# Learned estimates of DFT results for real and hypothetical materials (not simulated directly)

ML-r2SCAN+rVV10 with HSE06 band edges gives Se on Sb's site in Na2AuSb [Cmcm] (remark: further charges may be stable) a transition level above valence band (+1/0) of 0.65 eV.

ML-r²SCAN gives Zr7SiNi7MoRu21 [No. 44] a shear modulus of 103 GPa.

ML-r2SCAN+rVV10 gives BaSrCu2Sb2 [No. 164] a formation energy of -0.83 eV/atom.

ML-r²SCAN gives GaTc2O [No. 129] a bulk modulus of 170 GPa.

an ML model of the study of a defect (r2SCAN+rVV10, against HSE06's band edges) gives interstitial H in Sb2AsS2 [C2/m] (remark: further charges may be stable) a defect's formation energy in mid-gap, under the growth that favours it of 1.27 eV.

ML-r²SCAN gives a (102)-oriented C4H7NO4 surface [No. 4] an ionization potential of 6.20 eV.

ML-r²SCAN predicts that Ra2ScTaO6 [No. 225] has a shear modulus of 98 GPa.

ML-r²SCAN predicts that LiHgLaTe3 [No. 63] has a bulk modulus of 23.5 GPa.

ML-RPBE predicts that the (101) surface of RbNa2Zn3P3 [P2/m] has an adsorption energy of N by RPBE of 1.33 eV.

ML-r²SCAN predicts that SrCdSn2O6 [No. 2] has a static dielectric constant of 11.0.

ML-r²SCAN gives Li6Y6Hf7Ta2N19 [No. 2] an estimated band gap of 0.00 eV.

ML-HSE06 + SOC predicts that Zn0.1875Cd0.8125Se/In0.8125Al0.0625Ga0.125Sb on InAs(001) (remark: this method failed a lab check) has a hole barrier from the first layer into the second of -1.64 eV.